Estimated by a model fitted to DFT

When A15 W (100)/Fe₂B (001) is calculated with ML-predicted r2SCAN+rVV10, the work of separation is 6.2 J/m².
When Pnnm CuSe2(010) on Pm-3m MgPd(100) is calculated with ML-predicted r2SCAN+rVV10, the work of separation is 2.1 J/m².
We ran ML-predicted r2SCAN+rVV10 on Pd₃S (110)/PdHg (111) and found that its work of separation is 2.7 J/m².
We ran ML-predicted r2SCAN+rVV10 on Pd₄Se (100)/Nb (110) and found that its work of separation is 4.7 J/m².
When Sm₂O₂Se (011̄1)/NaYS₂ (101̄4) is calculated with ML-predicted r2SCAN+rVV10, the work of separation is 1 J/m².
We ran ML-predicted r2SCAN+rVV10 on Pd₂₀Te₇ (112̄0)/ZrTe (112̄0) and found that its work of separation is 2.1 J/m².
When Fm-3m TaC(100) on Im-3 IrAs3(110) is calculated with ML-predicted r2SCAN+rVV10 (remark: this method failed a lab check: work of separation), the work of separation is 1.7 J/m².
We ran ML-predicted r2SCAN+rVV10 on NiSi (011)/CaF₂ (111) (remark: this method failed a lab check: work of separation) and found that its work of separation is 0.6 J/m².
We ran ML-predicted r2SCAN+rVV10 on P-6m2 MoC(10-10) on Pnma PtGe(001) and found that its work of separation is 2.7 J/m².
When Ni₃N (0001)/TiTc (111) is calculated with ML-predicted r2SCAN+rVV10, the work of separation is 5.2 J/m².
We ran ML-predicted r2SCAN+rVV10 on P213 FeSi(110) on I4/mmm Ba2ZnN2(110) and found that its work of separation is 1.9 J/m².
We ran ML-predicted r2SCAN+rVV10 on Im-3m Nb(110) on P63/mmc Mg(10-10) and found that its work of separation is 2.5 J/m².
We ran ML-predicted r2SCAN+rVV10 on Ti₂O (101̄0)/TiC (100) and found that its work of separation is 4.4 J/m².
When YGe (111)/MgO (100) is calculated with ML-predicted r2SCAN+rVV10 (remark: this method failed a lab check: work of separation), the work of separation is 0.7 J/m².
When orthorhombic CaSnO₃ (001)/CuGaS₂ (101) is calculated with ML-predicted r2SCAN+rVV10, the work of separation is 1.3 J/m².
When Bi₂O₂S (110)/RbLaS₂ (0001) is calculated with ML-predicted r2SCAN+rVV10, the work of separation is 0.3 J/m².
When P-3m1 PtSe2(0001) on C2/m Lu2Si2O7(110) is calculated with ML-predicted r2SCAN+rVV10 (remark: this method failed a lab check: work of separation), the work of separation is 0.4 J/m².
We ran ML-predicted r2SCAN+rVV10 on Fd-3m LiGa(111) on Pmn21 Ag3AsS4(010) (remark: this method failed a lab check: work of separation) and found that its work of separation is 1.5 J/m².
When Fm-3m NbN(100) on R-3m Bi2GeTe4(0001) is calculated with ML-predicted r2SCAN+rVV10 (remark: this method failed a lab check: work of separation), the work of separation is 0.8 J/m².
We ran ML-predicted r2SCAN+rVV10 on TbMg (100)/Rb₂O (110) (remark: this method failed a lab check: work of separation) and found that its work of separation is 1.4 J/m².
When hexagonal La (0001)/CaCd₂As₂ (0001) is calculated with ML-predicted r2SCAN+rVV10 (remark: this method failed a lab check: work of separation), the work of separation is 1.8 J/m².
We ran ML-predicted r2SCAN+rVV10 on β-Co (100)/TiSi₂ (001) (Fddd) and found that its work of separation is 4.8 J/m².
We ran ML-predicted r2SCAN+rVV10 on Pm-3m LaCd(100) on Fm-3m CaF2(111) (remark: this method failed a lab check: work of separation) and found that its work of separation is 0.6 J/m².
We ran ML-predicted r2SCAN+rVV10 on Pnma TiSi(001) on R-3m RbLuO2(10-14) (remark: this method failed a lab check: work of separation) and found that its work of separation is 1.3 J/m².